Machine-learning estimates, not calculations

## Cmcm Pd3S(111) on Cmce CoGe2(110)
ML-predicted r2SCAN+rVV10 results
work of separation W$_{sep}$: 3.1 J m⁻²